# Surrogate-model predictions for known or invented materials (not calculations)

Q: What does ML-HSE06 give for the orthorhombic MgO2(001) surface [Pnnm] (from the bulk band edges)?
A: The ionization potential (IP) is 7.2 eV.

Q: What does ML-HSE06, on the structure from r²SCAN+U give for CrTe2MoS4O4 [C2/c]?
A: The ε_∞ (HSE06) is 6.1.

Q: What does ML-r²SCAN+rVV10 give for a-Al16Ba12Ge12O60 (remark: a learned potential made the glass)?
A: The elastic modulus is 64 GPa.

Q: What does ML-r2SCAN give for a neutral missing aluminum atom in cubic LiSc3Rh8Al4 [Pm-3m] (Al-rich chemical potentials)?
A: The energy of formation is 4.4 eV.

Q: What does ML-r²SCAN+U give for CeV3(ScO3)4 [R32]?
A: The ΔE_f is -3.4 eV per atom.

Q: What does ML-r2SCAN give for the tetragonal Ca2Mo2Ru(105) surface [I4/mmm]?
A: The surface energy per unit area is 0.9 J/m^2.

Task: estimate the ML model of the study of a defect (r²SCAN+rVV10, against HSE06's band edges) result for a hydrogen interstitial in orthorhombic Ag2Ga2Te3Se [Pmn21] (remark: further charges may be stable).
Answer: defect formation energy E_f (E_F at midgap, most favorable chemical potentials) 1.7 eV

Task: estimate the ML-r2SCAN result for the orthorhombic Sc10TeSe8S(105) surface [Immm].
Answer: work function Φ 3.0 eV

Q: What does an ML model of a dielectric-dependent hybrid + SOC give for the PbZrO3/La0.5Bi0.5In0.5Y0.5O3 heterojunction on BaTiO3(001) (remark: this method failed a lab check)?
A: The valence band offset of PbZrO3 with respect to La0.5Bi0.5In0.5Y0.5O3 is 0.0 eV.

Q: What does ML-r2SCAN give for hexagonal Ba2LiMn4B7 [P-6m2]?
A: The rigidity modulus is 54 GPa.

Task: estimate the ML-r²SCAN+rVV10 result for amorphous Ag55Zn24Ga15Si6 oxide (remark: a learned potential made the glass).
Answer: elastic modulus 70 GPa

Q: What does ML-r²SCAN with HSE06 band edges give for bromine incorporated on the oxygen sublattice in β-ZnC2O4 (growth conditions giving the lowest defect formation energy) (remark: further charges may be stable)?
A: The midgap formation energy is 2.4 eV.